ML-DD-RSH-CAM gives a Li(Cd) center in cadmium oxyorthosilicate (#129) (remark: further charges may be stable) a donor level (+/0) above E_v of 0.91 eV.